Estimates, from a fitted model

Table. ML-estimated longitudinal speed of sound [km·s⁻¹].
Er0.98Ho0.02: 3.1
Al0.88Ga0.12As: 5.7
SbErInAs: 3.7
Mg2Ag3Au4F19: 3.2
TiFeSb [F-43m, cubic]: 5.2
ZrSi0.495Ge0.005Te0.8As0.7: 4.1
Cs2FeSi3Se8: 2.8
Ba0.42Ni4Sb4.11Sn7.89: 4.1
CdIn7.84Al0.16Te13: 2.7
YAgZnP2: 5.0
Tl3Ag3Bi4Te12: 2.4
Ba0.92Ni4Nb6.27Sn5.73: 5.0
ZrNbFe: 5.2
MnZn3Sb3As: 4.1
Sn2PbO4: 3.5
Cs7Zr3F19: 2.9